Estimates for ideal, clean interfaces

ML-r2SCAN+rVV10 run on P-6m2 WC(10-10) on P21/c Ba3P14(010) (remark: this method failed a lab check: work of separation) finished: W_sep = 1.27 J m-2